crystal; symmetry; theory; result
cadmium gallium selenide (CdGa2Se4); I-4; ML-r2SCAN+rVV10 and r2SCAN; largest longitudinal g 40 mV m/N
I41/amd Sn(101) on Fm-3m La(100); -; ML-r2SCAN+rVV10; contact potential 1.4 eV